Values estimated by a neural network for real and hypothetical materials (not calculations):

Crystal; Symmetry; System; Functional; Remark; Transition level above valence band (0/-1) [eV]
O4TaY; C2/c, monoclinic; tungsten replacing tantalum (WTa); ML-r2SCAN with HSE06 band edges; further charges may be stable; 4.60
titanite (CaO5SiTi); C2/c, monoclinic; cerium replacing calcium (CeCa); ML-HSE06 hybrid DFT; further charges may be stable; 4.67